Neural-network predictions for known or invented materials (not first-principles results).

an ML model of the study of adsorption in HSE06 (starting from r2SCAN's structures) gives a (111) slab of RhCu2Zn intermetallic (P4/mmm) an adsorption energy of O by HSE06 of 0.94 eV.
an ML model of the study of adsorption in HSE06 (starting from r2SCAN's structures) predicts that a (11-20) slab of InCdSbSe (R3m) has an adsorption energy of CO by HSE06 of -0.16 eV.
an ML model of the study of adsorption in HSE06 (starting from r2SCAN's structures) predicts that a (101) slab of Pu9Ga7 intermetallic (P4mm) has an adsorption energy of OH by HSE06 of -1.84 eV.
ML-RPBE gives a (010) slab of strontium cobalt tungstate (P2_1/c) an adsorption energy of OH by RPBE of 0.00 eV.
an ML model of the study of adsorption in HSE06+D4 (starting from r2SCAN's structures) predicts that a (023) slab of CdGe2O5 (Cmcm) has an adsorption energy of H by HSE06+D4 of -0.15 eV.
an ML model of the study of adsorption in HSE06 (starting from r2SCAN's structures) gives a (221) slab of ordered In0.75Al0.25P (P-43m) an adsorption energy of S by HSE06 of -0.51 eV.
ML-RPBE predicts that a (10-1) slab of MgPdSn2 intermetallic (P2_1/m) has an adsorption energy of H by RPBE of 0.25 eV.
ML-RPBE predicts that the (201) surface of LaGa6 (P4/nbm) has an adsorption energy of H by RPBE of 0.00 eV.
an ML model of the study of adsorption in HSE06 (starting from r2SCAN's structures) predicts that a (010) slab of yttrium sesquitelluride (Fddd) has an adsorption energy of O by HSE06 of 0.55 eV.
ML-RPBE gives a (100) slab of rock-salt platinum carbide an adsorption energy of H by RPBE of -0.34 eV.
an ML model of the study of adsorption in HSE06+D4 (starting from r2SCAN+rVV10's structures) gives a (210) slab of barium strontium yttrium sulfide (BaSrY2S5) (Pnma) an adsorption energy of CO by HSE06+D4 of -0.59 eV.
ML-BEEF-vdW, on RPBE's structures predicts that a (010) slab of ytterbium copper tungsten oxide (YbCuW2O8) (P2/c) has an adsorption energy of H by BEEF-vdW of 0.20 eV.
ML-BEEF-vdW, on RPBE's structures predicts that the (0001) surface of Sc2NCl (R-3m) has an adsorption energy of O by BEEF-vdW of -2.59 eV.
ML-RPBE gives the (001) surface of ZrRhB2 (Pmmn) an adsorption energy of H by RPBE of -0.36 eV.
ML-r2SCAN gives a (114) slab of zinc gallium germanide (Zn4GaGe) (Pnma) an adsorption energy of H by r2SCAN of 0.15 eV.
ML-RPBE gives the (11-20) surface of MnCu6Zn (P-6m2) an adsorption energy of N by RPBE of 0.54 eV.
ML-RPBE predicts that a (110) slab of PrK2Zn4 intermetallic (P4_2/mnm) has an adsorption energy of H by RPBE of -0.22 eV.
an ML model of the study of adsorption in HSE06+D4 (starting from r2SCAN's structures) predicts that the (113) surface of Hf5AuBi2 (Cmcm) has an adsorption energy of S by HSE06+D4 of -3.75 eV.
ML-RPBE predicts that a (100) slab of AgSn intermetallic (C2/m) has an adsorption energy of O by RPBE of 1.03 eV.
ML-RPBE predicts that a (213) slab of Pd7GeP2 (I4/mmm) has an adsorption energy of H by RPBE of -0.17 eV.
an ML model of the study of adsorption in HSE06 (starting from r2SCAN+rVV10's structures) gives a (0001) slab of Ga12Cu7Al2 intermetallic (P-3) an adsorption energy of CO by HSE06 of -0.43 eV.
ML-RPBE gives a (12-31) slab of niobium aluminum carbide (NbAl2C3) (P3) an adsorption energy of N by RPBE of -0.76 eV.
ML-RPBE gives a (111) slab of vanadium iron boride (V2Fe21B6) (Fm-3m) an adsorption energy of O by RPBE of -1.17 eV.
an ML model of the study of adsorption in HSE06+D4 (starting from r2SCAN's structures) gives the (100) surface of Ni3Ga4O9 (P-1) an adsorption energy of OH by HSE06+D4 of 1.88 eV.